Learned estimates of DFT results:

ML-r2SCAN run on Sr2Ni3FeSn4 [P-4m2, tetragonal] finished: ρ × λ (worst axis) = 54 ×10⁻¹⁶ Ω m²
ML-r2SCAN run on Pd8Ge2Te [C2/m, monoclinic] finished: ρ × λ (worst axis) = 21.1 ×10⁻¹⁶ Ω m²
ML-r2SCAN run on TmCu4Al8 [I4/mmm, tetragonal] finished: ρ × λ (worst axis) = 18.8 ×10⁻¹⁶ Ω m²
ML-r2SCAN run on LaTiNbIr2 [I-4m2, tetragonal] finished: ρ × λ (worst axis) = 19.9 ×10⁻¹⁶ Ω m²
ML-r2SCAN run on HgCoB2 [Pmn21, orthorhombic] finished: ρ × λ (worst axis) = 57 ×10⁻¹⁶ Ω m²
ML-r2SCAN run on Fe4CuZn5 [P4/mmm, tetragonal] finished: ρ × λ (worst axis) = 18.2 ×10⁻¹⁶ Ω m²
ML-r2SCAN run on Ca2O3Mg4Sn [P4/mmm] finished: ρ × λ (worst axis) = 334 ×10⁻¹⁶ Ω m²
ML-r2SCAN+rVV10 run on Y8La3Te4Se [R-3m, rhombohedral] finished: ρ × λ (worst axis) = 48.5 ×10⁻¹⁶ Ω m²